# Properties predicted by machine learning for possibly hypothetical materials (not calculations)

[ML-r2SCAN+rVV10] As₃Ca₂PSn₂ [#5]: estimated gap slope with log volume = -2.48 eV
[ML-DFT (r2SCAN)] MgAg2Pt2 [C2/m]: cohesive energy with spin-orbit coupling = 3.87 eV/atom
[ML-hybrid DFT (HSE06)] La₆N₂S₃Se₃ [#62], (100)-oriented surface, from the bulk band edges: electron affinity = 3.43 eV
[ML-DFT (r2SCAN)] Al₆BaGa [#123]: interband ε2 (0.5 eV) = 51
[ML-r2SCAN+rVV10] C17H10F4Cs2 [P-1]: estimated least direct gap = 3.43 eV
[ML-DFT (r2SCAN)] TaNbAl2O4 [P-3m1]: interband ε2 (1.5 eV) = 8.9
[ML-DFT (r2SCAN)] HfNi₂Y [#123]: sunlight absorbed by an opaque piece = 43.7 %
[ML-r2SCAN+rVV10] Cu(100) (Fm3̄m)/YSi(111) (Cmcm): contact potential = 0.92 eV
[ML-hybrid DFT (HSE06)] BaCd₄S₅ [#115]: estimated least direct gap with spin-orbit coupling = 2.11 eV
[ML-DFT (r2SCAN)] TiZnHf6 [P4/mmm]: interband ε2 (3 eV) = 13.4
[ML-DFT (r2SCAN)] Co₂In₄Sc₄Sn [#10]: lead of parallel spins over the best other order = -11 meV per magnetic atom
[ML-DFT (r2SCAN)] SrMg3ZnNi2S [P-1]: lowest plasmon = 12.1 eV
[ML-DFT (r2SCAN)] Cu₅NiPt₆ [#14]: hydrostatic bulk modulus = 218 GPa
[ML-DFT (r2SCAN)] GeMg₅Pt₂ [#140]: rms Fermi velocity = 5.95 ×10⁵ m/s
[ML-r2SCAN+rVV10] HgITl₂ [#63]: reflectance (dip in reflectance) = 34.7 %
[ML-DFT (r2SCAN)] BInS₃ [#169]: largest clamped film e31f = 0.114 C/m²
[ML-DFT (r2SCAN)] orthorhombic O₄SrU: birefringence = 0.080
[ML-DFT (r2SCAN)] Pd₃S₄ [#227], neutral S-site vacancy: change of the net moment by a vacancy = -0.004 μB
[ML-r2SCAN+rVV10] WC(101̄0) (P6̄m2)/Ag₃Sn(001) (Pmmn): contact potential = 1.12 eV
[ML-DFT (r2SCAN)] Pt₅Ti₂Y [#71]: elastic constant (C33) = 273 GPa
[ML-r2SCAN and r2SCAN+rVV10] Ba3Sc2Te2Se4 [R-3m]: birefringence = 0.244
[ML-DFT (r2SCAN)] Ag₆FGe₂ [#12]: permittivity at 633 nm (ε1) = -8.1
[ML-r2SCAN+U and HSE06] BiO₄Pa [#12]: strongest infrared line = 272 cm-1
[ML-DFT (r2SCAN)] C₄Hf₃PbZr₃ [#136]: width of hyperbolic range = 0.000 eV
[ML-r2SCAN+rVV10] CuCl(110) (F4̄3m)/HgCdTe₂(100) (P4̄m2) [zincblende (110)]: interface dipole = 0.46 eV
[ML-DFT (r2SCAN)] Al₃ClNa₄O₁₂Zr₃ [#218]: largest thickness coupling k2 = 1.63 %
[ML-DFT (r2SCAN)] Al₁₀LaRh₂ [#161]: interband ε2 (2 eV) = 30.9
[ML-DFT (r2SCAN)] BaCuSi₂Zn [#119]: interband ε2 (5 eV) = 7.73
[ML-DFT (r2SCAN)] FeGa₂Pt₁₃Rh [#36]: reflectance (550 nm) = 66.6 %
[ML-DFT (r2SCAN)] CuMg₃Se₆SnY [#11]: hole Frohlich coupling = 1.71
[ML-DFT (r2SCAN)] O₇S₂Sr [#2]: strongest infrared line = 1150 cm-1
[ML-DFT (r2SCAN)] Ba2B2O5 [P21/c], at 300 K: lattice thermal diffusivity = 0.78 mm²/s